Predictions of a model fitted to DFT for real and hypothetical materials (not simulated directly):

I4/mcm Zr2Ni(101) on Cm AlGa3N4(010) [wurtzite (11-20)]
functional: ML-r2SCAN+rVV10 with HSE06 band edges
remark: this method failed a lab check
n-SBH: 1.30 eV

film of TiW(100) [bcc (100)] on Sr3Ti2O7(001), coincidence cell 2
functional: ML-r2SCAN+rVV10 with HSE06 band edges
remark: this method failed a lab check
n-SBH: 0.00 eV

film of Ti2AlC(0001) on cubic zinc sulfide (110)
functional: ML-r2SCAN+rVV10 with HSE06 band edges
remark: this method failed a lab check
n-SBH: 0.74 eV

film of Pt2B(0001) on ferroelectric orthorhombic hafnium oxide (110)
functional: ML-r2SCAN+rVV10 with HSE06 band edges
remark: this method failed a lab check
n-SBH: 2.88 eV

Fm-3m Ag(110) on I4/mmm Dy2O2Te(103)
functional: ML-r2SCAN+rVV10 with HSE06 band edges
remark: this method failed a lab check; 4f levels left out
n-SBH: 0.55 eV

film of niobium triselenide (001) on InGaN2(100) [wurtzite (11-20)]
functional: ML-r2SCAN+rVV10 with HSE06 band edges
remark: this method failed a lab check
n-SBH: 0.35 eV

film of tungsten mononitride (10-10) on MgAs4(100)
functional: ML-r2SCAN+rVV10 with HSE06 band edges
remark: this method failed a lab check
n-SBH: 1.01 eV

film of titanium(0001) on BaAu2O4(110)
functional: ML-r2SCAN+rVV10 with HSE06 band edges
remark: this method failed a lab check
n-SBH: 1.10 eV

film of zirconium digermanide (010) on calcium oxide (100), coincidence cell 2
functional: ML-r2SCAN+rVV10 with HSE06 band edges
remark: this method failed a lab check
n-SBH: 1.51 eV

film of Ni2In3(0001) on zinc selenide (110)
functional: ML-r2SCAN+rVV10 with HSE06 band edges
remark: this method failed a lab check
n-SBH: 1.01 eV

film of Ti3Se4(10-10) on palladium thiophosphate (0001)
functional: ML-r2SCAN+rVV10 with HSE06 band edges
remark: this method failed a lab check
n-SBH: 0.82 eV

film of bcc tungsten(110) on barium aluminate (0001)
functional: ML-r2SCAN+rVV10 with HSE06 band edges
remark: this method failed a lab check
n-SBH: 1.52 eV